{"formula": "NaAlF4(010) on CsCl(110)", "xc": "ML-r2SCAN+rVV10 with HSE06 band edges", "valence offset (film less substrate) [eV]": -3.16}
{"formula": "MnPbCl2F2", "sg": "No. 99", "xc": "ML-DFT-r2SCAN", "electronic permittivity by r2SCAN": 3.80}
{"formula": "melt-quenched amorphous Ge0.28Sb0.02Te0.45Se0.25", "xc": "ML-r2SCAN with HSE06's shift", "remark": "a learned potential made the glass; this method failed a lab check", "predicted Tauc gap [eV]": 0.79}
{"formula": "amorphous Si47Mg33Y20 oxynitride with 24% N", "xc": "an ML model of a learned potential", "density [g/cm³]": 3.38}
{"formula": "KSr2Ti2OsO9", "sg": "No. 11", "case": "neutral oxygen vacancy defect (v_O), O-rich", "xc": "ML-r2SCAN+U", "formation energy [eV]": 3.86}
{"formula": "Ca6Er3Si2PRu3", "sg": "P4/mmm", "xc": "ML-DFT-r2SCAN", "plasma frequency [eV]": 2.51}
{"formula": "Hf3InN(010) surface", "sg": "No. 63", "xc": "ML-DFT-r2SCAN", "work function [eV]": 4.53}
{"formula": "SbF3", "sg": "No. 40", "xc": "ML-r2SCAN+U", "electron effective mass [m_e]": 1.30}
{"formula": "YN(100) covered by Bi2OS2(001)", "xc": "ML-r2SCAN+rVV10", "remark": "this method failed a lab check", "work of separation [J/m²]": 0.66}
{"formula": "amorphous In43Hf43Zn8Y6 oxide", "xc": "ML-r2SCAN+rVV10", "remark": "a learned potential made the glass", "Young's modulus [GPa]": 121}
{"formula": "CaNi2SnP", "sg": "No. 107", "xc": "ML-DFT-r2SCAN", "shear modulus [GPa]": 43.6}
{"formula": "Mn2Sn2Si", "sg": "P-3m1", "case": "(0001) surface", "xc": "ML-BEEF-vdW, on RPBE's structures", "adsorption energy of N by BEEF-vdW [eV]": 0.45}
{"formula": "CaGa2Al3", "sg": "No. 191", "xc": "ML-DFT-r2SCAN", "plasma frequency [eV]": 7.40}
{"formula": "CaAl4O7", "sg": "Pnma", "case": "interstitial O, in the growth that favours it most", "xc": "ML-r2SCAN with HSE06 band edges", "remark": "further charges may be stable", "formation energy with Fermi level in mid gap [eV]": 1.82}
{"formula": "Ra3N2H4", "sg": "No. 12", "xc": "ML-DFT-HSE06", "predicted band gap [eV]": 1.91}
{"formula": "GeSiSe3", "sg": "No. 12", "case": "selenium-site hafnium (Hf_Se)", "xc": "ML-DFT-HSE06", "remark": "further charges may be stable", "transition level above valence band (0/-1) [eV]": 1.01}